ML-r2SCAN+rVV10 gives the americium chloride AmCl₅ (space group P-1) a bulk modulus K of 14.6 GPa.
ML-r2SCAN gives the Zr-Mn-Al compound ZrMn₆Al₆ (space group Imm2) a bulk modulus K of 94 GPa.